# Estimates from a network trained on simulations for real and hypothetical materials

We ran ML-r2SCAN+rVV10 on H21C18N5O7 (space group P2_1) and found that its energy separation between the two highest valence bands is 0.001 eV.
We ran ML-r2SCAN on ordered Na2.4Li3.6MoN4 (space group P2_1/c) and found that its ⟨ω_ph⟩ is 371 1/cm.
We ran ML-r2SCAN on Cu5AuSi (copper gold silicide) (space group P4/mmm) and found that its modulus of hydrostatic compression is 147 GPa.
When K2AgZn(SCN)5 (space group Pmn21) is calculated with ML-r2SCAN, the C66 is 6.5 GPa.